Estimates for ideal, clean interfaces

compound	functional	remark	work of interfacial separation [J m⁻²]
Ir2Si(100) [Pnma] on a distrontium silicide (001) [Pnma] substrate	ML-r²SCAN+rVV10	this method failed a lab check: work of separation	2.58
Co2MnGe(110) [Fm-3m] on a niobium(111) [Im-3m] substrate	ML-r²SCAN+rVV10	-	4.17
copper niobium selenide (100) [P-43m] on a germanium(100) [Fd-3m] substrate	ML-r²SCAN+rVV10	-	0.79
Pmmn RuB2(100) on F-43m NbFeSb(110)	ML-r²SCAN+rVV10	this method failed a lab check: work of separation	3.57